Predictions of a model fitted to DFT for possibly hypothetical materials.

With ML-r2SCAN+U, we obtain for NiBaAs2O7 (space group P-1) an effective mass of a hole (m*h) of 14.5 m₀.
Calculations on TiIn2CaO6 (space group R3) with ML-r2SCAN yield an effective mass of a hole (m*h) of 5.2 m₀.
Calculations on Sr4PbSe2N2O8 (space group P-1) with ML-r2SCAN+rVV10 yield an effective mass of a hole (m*h) of 2.62 m₀.
Calculations on melilite-type Be2LiNa2F7 with ML-r2SCAN yield an effective mass of a hole (m*h) of 13.6 m₀.